Learned estimates of DFT results for materials that may not exist (not calculations)

ML-r²SCAN run on tetragonal Pb2ThS4 (No. 122) finished: electronic part of the relative permittivity at the r²SCAN level = 9.4
ML-HSE run on ZnInSbTe (Pmn21) finished: ε∞ = 9.8
ML-HSE run on orthorhombic BaSrCuCl6 (No. 35) finished: ε∞ = 3.02
ML-HSE run on trigonal Zn3Be2O5 (No. 143) finished: ε∞ = 3.39
ML-HSE run on orthorhombic Mn9Sb4MoO22 (No. 33) finished: ε∞ = 4.16
ML-r2SCAN+rVV10 and PBEsol+U run on SbSiTe3 (R-3) finished: ε∞ = 17.6
ML-r²SCAN run on NaSrYGaAs3 (Pna21) finished: ε∞ = 9.8
ML-r2SCAN and r2SCAN+rVV10 run on hexagonal BaAl4S7 (No. 189) finished: ε∞ = 4.50
ML-r2SCAN+U and PBEsol+U run on monoclinic CaLaTiWO6 (No. 7) finished: ε∞ = 8.7
ML-r²SCAN run on cubic Al2WSe3O2 (No. 216) finished: electronic part of the relative permittivity at the r²SCAN level = 6.68
ML-r²SCAN run on monoclinic zirconyl nitrate (No. 14) finished: electronic part of the relative permittivity at the r²SCAN level = 2.77
ML-r²SCAN run on rhombohedral Na4PtH6 (No. 167) finished: ε∞ = 3.48
ML-HSE run on monoclinic Tl2Zn3RhF12 (No. 12) finished: ε∞ = 2.71
ML-HSE run on NaO2 (Pnnm) finished: ε∞ = 2.15
ML-HSE run on orthorhombic V3Cd5SeBr3O14 (No. 62) finished: ε∞ = 3.74
ML-r²SCAN run on tetragonal samarium oxyfluoride (No. 92) finished: electronic part of the relative permittivity at the r²SCAN level = 3.37
ML-r²SCAN run on cubic YbMgNiH4 (No. 198) finished: electronic part of the relative permittivity at the r²SCAN level = 8.3
ML-HSE run on trigonal CuFe2(As2O7)2 (No. 144) finished: ε∞ = 3.42
ML-HSE run on monoclinic Li4H6AmFO6 (No. 12) finished: ε∞ = 2.56
ML-HSE run on rhombohedral Y2(SiN2)3 (No. 167) finished: ε∞ = 4.75
ML-r²SCAN run on tetragonal LiMgAlF6 (No. 102) finished: electronic part of the relative permittivity at the r²SCAN level = 1.97
ML-r²SCAN run on GaSiTe (R-3m) finished: electronic part of the relative permittivity at the r²SCAN level = 9.1
ML-r²SCAN run on orthorhombic BaLaAlO4 (No. 19) finished: electronic part of the relative permittivity at the r²SCAN level = 3.85
ML-r²SCAN run on orthorhombic Rb2Pd(CN)4 (No. 74) finished: ε∞ = 2.53
ML-r²SCAN run on C15H18N2O4S (R32) finished: electronic part of the relative permittivity at the r²SCAN level = 2.68
ML-r²SCAN run on Zn3GeSe5 (R-3) finished: ε∞ = 6.78
ML-HSE run on Hg2S2O7 (P2) finished: ε∞ = 3.01
ML-HSE run on trigonal Na2Ga4O7 (No. 162) finished: ε∞ = 3.20
ML-r2SCAN and PBEsol+U run on BaCa2Ge3O9 (P-1) finished: ε∞ = 3.29
ML-HSE run on monoclinic SrLaAgO3 (No. 11) finished: ε∞ = 3.73
ML-HSE run on monoclinic Cu2NiSiO5 (No. 15) finished: ε∞ = 3.72
ML-HSE run on trigonal Si2Nb4O9 (No. 165) finished: ε∞ = 7.35